Estimates, from a fitted model

For each compound: ML-estimated Debye characteristic temperature [kelvin]; ML-estimated room-temperature thermal conductivity [W/(m K)]; ML-estimated bulk modulus B [gigapascals]
FeSe0.9341S0.0289 | 210, 4.1, 32.5
NiMn2Ge2 | 360, 12, 114
CoLiGe | 350, 18, 65
Ag2FeIn2Se7Sn | 180, 0.62, 38.6
Ti0.2V0.8B1.97 | 1100, 62, 248
PdLaGe2 | 290, 16, 98
Tm0.98Sm0.02 | 200, 11, 45.4
B6EuPd12 | 290, 16, 178